These calculated values have been blurred a little, so none is exact.

In this work, the migration barrier in all three dimensions for diffusion of interstitial O in ZnTe (zinc telluride) (F$\bar{4}$3m, zinc-blende, q=-2) at the approximate hybrid DFT (HSE06) level is about 1.78 eV.
The approximate DFT (r2SCAN) migration energy barrier E$_m$ parallel to the (0 0 1) plane for diffusion of interstitial Ru in TiO$_2$ (titanium(IV) oxide) (P4$_2$/mnm, rutile, q=+4, unpaired electrons: 2) (remark: r2SCAN's barrier changed by -0.53 eV from the smaller supercell to the larger, so it may not be converged in the cell's size) is about 2.0 eV.
The approximate hybrid DFT (HSE06) data give the E$_{mig}$ along [0 1 0] for O-vacancy-assisted migration of O-site Cl in Ga$_2$O$_3$ (gallium sesquioxide) (C2/m, β-phase, q=+1) as 4.3 eV.
In this work, the migration barrier in all three dimensions for Sn migration by the vacancy mechanism in Si (Fd-3m, diamond-cubic, on Si's site, paired with a vacancy of Si, charge 0) (remark: In r2SCAN, at the lowest form, the triplet lies only +0.04 eV from the closed shell before it relaxes, and it has a path only in the smaller cell) at the approximate DFT (r2SCAN) level is 1.5 eV.
Turning to diffusion of interstitial H in W (wolfram) (Im$\bar{3}$m, bcc), the approximate DFT (r2SCAN) migration barrier in all three dimensions amounts to about 0.10 eV.
Using approximate hybrid DFT (HSE06), we find that the E$_{mig}$ along [0 0 1] for diffusion of interstitial Li in AlN (aluminium nitride) (P6$_3$mc, wurtzite, q=+1) is about 0.92 eV.
The approximate hybrid DFT (HSE06) functional places the migration barrier in all three dimensions for diffusion of interstitial Cu in In$_2$O$_3$ (diindium trioxide) (Ia$\bar{3}$, bixbyite, q=+2, unpaired electrons: 1) at about 0.02 eV.
In the approximate hybrid DFT (HSE06) description of diffusion of interstitial F in GaN (gallium mononitride) (P6$_3$mc, wurtzite, q=-1), the E$_{mig}$ along [0 0 1] is about 1.64 eV.
Based on approximate hybrid DFT (HSE06), the migration energy barrier E$_m$ parallel to the (0 0 1) plane for La-vacancy-assisted migration of La-site Ge in La$_2$O$_3$ (lanthanum sesquioxide) (P$\bar{3}$m1, hexagonal, q=-2) (remark: The lowest form's or the saddle's largest moves, in the smaller cell and then in HSE06, add up to over 0.8 Å, so HSE06's value is less sure) is estimated at 1.85 eV.
Within approximate DFT (r2SCAN), the migration barrier in all three dimensions for diffusion of interstitial Ti in CaF$_2$ (calcium difluoride) (Fm$\bar{3}$m, fluorite-type, q=+2, unpaired electrons: 2) comes to about 3.32 eV.
The approximate DFT (r2SCAN) prediction for the migration barrier in all three dimensions of diffusion of interstitial Na in CdTe (cadmium(II) telluride) (F$\bar{4}$3m, zinc-blende, q=+1) is 0.4 eV.
Note on diffusion of interstitial P in BAs (boron monoarsenide) (F$\bar{4}$3m, zinc-blende, q=+1): migration barrier in all three dimensions with approximate DFT (r2SCAN) is about 1.74 eV.
Q: What is the approximate hybrid DFT (HSE06) migration barrier in all three dimensions for O-vacancy-assisted migration of O-site F in ZrSiO$_4$ (zirconium(IV) silicate) (I4$_1$/amd, zircon-type, q=+1) (remark: At the highest saddle the closed shell isn't the lowest electronic state)? A: 4.31 eV.
